Estimates, from a fitted model

Columns: ML-estimated band gap E_g [eV]; ML-estimated modulus of rigidity [GPa]
Lu5BS9: 2.57 35.7
GdCr0.9Sc0.1O3 (#62): 3.27 105
K0.03Li0.99ZnO2: 3.41 42.9
Ag2GaAlSe4: 2.20 17.6
TePb2S: 0.34 24.8
CdYClO2: 4.10 32.6
Zn0.41Cd0.59S: 2.80 22.6
YMgAsO: 2.07 52
SrZnSb2O7: 3.79 61
NaYb0.7Tm0.3O2: 4.34 57
SrCdSnSe4: 2.08 16.4
La2CuAgS4: 2.32 32.4
Ca2Pt0.5Ni0.5N2 (#139): 0.98 46.1
Pd0.75Sn0.25Se2: 0.71 21.7
GdBiAs2O8: 3.91 46.1
Cd0.1Hg0.9Te: 0.15 14.3
KAsP2S6: 2.82 8.9
BaSiAg2S4: 2.40 18.7
CrPbS4: 0.97 21.9
Bi2S0.11Se2.89: 0.51 18.8
MgCd2HgSe4: 1.59 15.4
BaSmO3: 4.36 52
LiMgAsS4 (#82): 2.57 14.8
YCo0.2Cu0.8B5O10: 3.59 83
La6CS5N4: 2.50 34.0
Y3Pd3BiS12: 1.03 27.6
Pr2MgHfO6: 5.29 84
Ba2Sm0.9Fe0.1InSe5: 2.00 21.8
Cu0.44Ag0.56InTe2: 0.91 16.5
GaMo4Se4S4: 0.63 44.9
CaBrCl: 6.88 10.9
Zn0.2In1.8O3: 3.54 61